La₃Pd₄Zn₄ intermetallic (space group Immm, No. 71) | ML-DFT (r2SCAN) | ε″(633 nm) 14.0
NiGaSn intermetallic (space group I4/mmm, No. 139) | ML-DFT (r2SCAN) | resistivity–mean free path product along the worst axis 13.3 ×10⁻¹⁶ Ω m²
chromium iridium carbide (Cr₂Ir₃C₂) (space group C2/c, No. 15) | ML-DFT (r2SCAN) | density 14.5 g/cc
AcAsO₃ (space group P2₁/c, No. 14) | ML-DFT (r2SCAN) | maximum ωLO(Γ) 768 cm^-1